Values estimated by a neural network (not first-principles results):

Formula & Space group & Functional & Estimated bandgap [eV] \\
\hline
Al1 N1 O10 Tc2 Zn3 & P2$_1$ & ML-r²SCAN+rVV10 & 1.7 \\
WFe5Ru6 & Immm & ML-r2SCAN & 0.0 \\
Sb4 Se2 Te1 & P$\bar{1}$ & ML-r²SCAN+rVV10 & 0.0 \\
Co1 Rb1 Te2 & Pc & ML-r2SCAN & 0.3 \\